Estimates, from a fitted model

Table. ML-estimated fundamental band gap [eV].
HoHfAsO5 = 3.83
Zn2SiSnP4 = 1.93
AgCdPS₃ = 2.58
Rb2ZnGe3Te8 = 1.08
Br₄PdRb₂ = 1.78
Mg₂N₃Ta = 2.44
Cu₃LiO₆Ti₂ = 2.28
CoKSe₂ = 0.96